crystal & space group & system & functional & remark & result \\
\hline
TiIr3 on 3C-SiC(001) & - & - & ML-r²SCAN with HSE06 band edges & this method failed a lab check & n-type SBH 0.7 eV \\
Ra6HfO8 & Fm-3m & - & ML-r2SCAN meta-GGA & - & clamped-ion dielectric permittivity ε(∞) 3.8 \\
As58B6Se36 glass & - & - & ML-r²SCAN with HSE06's shift & a learned potential made the glass; this method failed a lab check & estimated E_g (Tauc) 1.3 eV \\
Ag1 Ca1 La1 Sn1 & F-43m & - & ML-r2SCAN meta-GGA & - & estimated E_g 0.0 eV \\
Ca6 Po1 Se7 Si2 & P1 & - & ML-r²SCAN+rVV10 & - & effective mass (holes) 1.8 m_0 \\
BaY2Mo4O16 & C2/c & (100) surface & ML-r2SCAN meta-GGA & - & specific surface energy 0.5 J/m^2 \\
Bi2 Cu1 Se4 & P4/ncc & selenium vacancy hopping, ion charge: -2, path: the easiest & ML-r²SCAN on a learned potential's paths & - & migration barrier 0.7 eV \\
Hf5Nb5V2Ga2Sb2 & Cm & - & ML-r2SCAN meta-GGA & - & shear elastic modulus 60 GPa \\
Ni1 O2 Pd1 & Pca2_1 & for T = 300 K & ML-r2SCAN meta-GGA & - & k_L (no isotope scattering) 38 W/mK \\
Si0.45Ta0.26B0.19Ti0.1O2.035 glass & - & - & ML-r2SCAN meta-GGA & a learned potential made the glass & low-frequency dielectric constant 7.2 \\
Na2 S3 Sn1 & Cmc2_1 & zinc incorporated on the sodium sublattice (ZnNa) & ML-r²SCAN+rVV10 with HSE06 band edges & further charges may be stable & acceptor ionization energy (-/0) 2.5 eV \\
barium tetratitanate & Pmmn & silver in an interstitial position (Ag(i)) & an ML model of the study of a defect (r²SCAN, against HSE06's band edges, with one trapped carrier's self-interaction removed) & further charges may be stable & mid-gap defect formation energy in the most favourable chemical-potential limit 1.2 eV \\
gadolinium pyrogermanate & P-1 & - & ML-HSE06 hybrid DFT & - & clamped-ion dielectric permittivity ε(∞) 3.5 \\
ordered Rb2MgSi1.5Ge0.5P4 & P1 & - & ML-r2SCAN meta-GGA & - & static dielectric constant 10 \\
Cu1 Mg2 Zn1 & Cmcm & - & ML-r2SCAN meta-GGA & - & estimated E_g 0.0 eV \\
Ba3 Cd2 O5 P2 Sc2 & I4/mmm & (105)-oriented surface & ML-r2SCAN meta-GGA & - & VBM depth below vacuum 2.8 eV \\
Ba1 O9 V4 & P4/n & barium vacancy hopping, ion charge: 2, path: the easiest & ML-r²SCAN+U on a learned potential's paths & - & migration barrier 3.4 eV \\
AlGaSb (Al content 62.5%)/AlAsSb (Sb content 50%) heterojunction, pseudomorphic on AlAs0.625Sb0.375(110) & - & - & ML-HSE06 + spin-orbit coupling & this method failed a lab check & VBO (Al0.625Ga0.375Sb relative to AlAs0.5Sb0.5) 0.7 eV \\
Li1 P2 S6 Sb1 & P2_1 & - & ML-r2SCAN meta-GGA & - & estimated E_g 2.5 eV \\
Al1 Ba2 O1 P3 Sr2 & P-1 & - & ML-r2SCAN meta-GGA & - & E_f -1.7 eV/atom \\
SrNb2O6(011)/Bi2O2Se(112) interface & - & - & ML-r²SCAN+rVV10 with HSE06 band edges & - & VBO (SrNb2O6 relative to Bi2O2Se) -1.9 eV \\
Dy1 Mn1 O15 V8 Zr1 & C2 & - & ML-r²SCAN+U & - & E_f -2.7 eV/atom \\
zinc metatitanate & R-3 & fluorine incorporated on the oxygen sublattice (FO) & ML-HSE06 hybrid DFT & further charges may be stable & donor level (0/+) above E_v 3.9 eV \\
Mg2CuAgBi2 & Pm & - & ML-r2SCAN meta-GGA & - & ħω_p 2.4 eV \\